Surrogate-model predictions

1. HoMg(100) with a TiSi₂(010) [Cmcm] overlayer: ML-estimated r²SCAN+rVV10 work of separation 3.14 J/m²
2. YNiBi(100) with a FeSi(100) overlayer: ML-estimated r²SCAN+rVV10 work of separation 3.09 J/m²
3. P63/mmc Zn(10-10) on R-3c Al2O3(01-12): ML-estimated r²SCAN+rVV10 (remark: this method failed a lab check: work of separation) work of separation 0.74 J/m²
4. KHoS₂(0001) with a Ge(100) overlayer: ML-estimated r²SCAN+rVV10 work of separation 0.31 J/m²
5. hexagonal CdSe(101̄0) with an Y₅Ge₃(0001) overlayer: ML-estimated r²SCAN+rVV10 (remark: this method failed a lab check: work of separation) work of separation 1.88 J/m²
6. AlGaAs₂(100) [zincblende (110)] with a tetragonal BaTiO₃(110) overlayer: ML-estimated r²SCAN+rVV10 work of separation 1.7 J/m²
7. Im-3m Fe(110) on Pm-3m Pd3Sn(110): ML-estimated r²SCAN+rVV10 work of separation 3.72 J/m²
8. Immm V3B4(001) on Pm-3m ThTe(110): ML-estimated r²SCAN+rVV10 work of separation 2.71 J/m²
9. TbHg(100) with a Pd₃Sn(110) overlayer: ML-estimated r²SCAN+rVV10 work of separation 3.66 J/m²
10. Mo₂N(101) with an Ag(111) overlayer: ML-estimated r²SCAN+rVV10 work of separation 2.84 J/m²
11. LiTl(110) with a ZrSiS(001) overlayer: ML-estimated r²SCAN+rVV10 work of separation 0.79 J/m²
12. CaZrO₃(010) with a Cu₃TaSe₄(100) overlayer: ML-estimated r²SCAN+rVV10 work of separation 1.01 J/m²
13. Fd-3m YIr2(111) on P-6m2 WC(10-10): ML-estimated r²SCAN+rVV10 work of separation 4.04 J/m²
14. PrOBr(001) with a Li₃TaO₄(001) overlayer: ML-estimated r²SCAN+rVV10 work of separation 0.41 J/m²
15. NiAl(110) on Sn-ended Zr2SnC(0001) (211 MAX structure): ML-estimated r²SCAN+rVV10 (remark: this method has passed no lab check, and failed one on pairs that react) work of separation 2.35 J/m²
16. PbBrF(001) with a WC(101̄0) overlayer: ML-estimated r²SCAN+rVV10 (remark: this method failed a lab check: work of separation) work of separation 0.3 J/m²
17. Mg(0001) on TiSi2(111) (C49 structure): ML-estimated r²SCAN+rVV10 (remark: this method has passed no lab check, and failed one on pairs that react) work of separation 1.64 J/m²
18. NdRhO₃(100) with a Sr₃V₂O₈(011̄2) overlayer: ML-estimated r²SCAN+rVV10 work of separation 1.62 J/m²
19. Ti₃B₄(001) with a Rh(110) overlayer: ML-estimated r²SCAN+rVV10 work of separation 5.12 J/m²
20. BaCu₂O₂(100) with a PtTe(0001) overlayer: ML-estimated r²SCAN+rVV10 (remark: this method failed a lab check: work of separation) work of separation 0.73 J/m²
21. P6/mmm TiB2(10-12) on Pm-3m TbHg(110): ML-estimated r²SCAN+rVV10 work of separation 3.05 J/m²
22. RbHoS₂(101̄4) with an Ag(110) overlayer: ML-estimated r²SCAN+rVV10 (remark: this method failed a lab check: work of separation) work of separation 0.96 J/m²
23. Pm-3m BaSnO3(100) on P4/nmm BiOBr(001): ML-estimated r²SCAN+rVV10 work of separation 0.43 J/m²
24. MgSiAs₂(110) with a LiPd(101̄0) overlayer: ML-estimated r²SCAN+rVV10 (remark: this method failed a lab check: work of separation) work of separation 1.96 J/m²